Machine-learning estimates, not calculations

| Compound | Functional | Remark | Result |
|---|---|---|---|
| Sr(001) on LiGaO2(010) (β-NaFeO2 structure) | estimated r²SCAN+rVV10 | this method failed a lab check: a work of adhesion's change between two substrates | separation work 1.59 J m-2 |
| C(0001) [P6₃/mmc]/TeO₃(0001) [R3̄c] | estimated r²SCAN+rVV10 | this method failed a lab check: work of separation | ideal work of separation (W_sep) 0.38 J m-2 |